{"compound": "Sr(001) on PbWO4(101) (scheelite structure)", "method": "ML-r2SCAN+rVV10 with HSE06 band edges", "n-SBH [eV]": 0.67}
{"compound": "OsBiAg4Al4", "space_group": "P4mm", "method": "ML-r2SCAN", "heat of formation [eV/atom]": -0.13}
{"compound": "SiO2/HfO2 (amorphous, oxide dipole layer with Eu/Sc = 50/50)", "method": "ML-r2SCAN", "remark": "a learned potential made the glass; this method failed a lab check; the HfO2 is largely crystalline", "gate threshold voltage shift [V]": -0.275}
{"compound": "YAlH2O4", "space_group": "Cm", "method": "ML-r2SCAN", "direction-averaged phonon thermal conductivity of the isotopically pure crystal at 300 K from the Boltzmann transport equation with r2SCAN [W/(m K)]": 8.4}
{"compound": "Al3YSrO7", "space_group": "Cmm2", "method": "ML-r2SCAN", "static εr": 10.4}
{"compound": "TaNi2Ga on InP(110)", "method": "ML-r2SCAN with HSE06 band edges", "remark": "this method failed a lab check", "n-SBH [eV]": 0.26}
{"compound": "Ca6As3O2", "space_group": "I4/mmm", "system": "Ca and As on each other's sites, charge: 0", "method": "ML-r2SCAN", "antisite pair formation energy (nearby sites) [eV]": 4.42}
{"compound": "Ca2As2Te6", "space_group": "C2/m", "system": "(010) surface, from the bulk band edges", "method": "ML-HSE06", "ionisation energy [eV]": 5.40}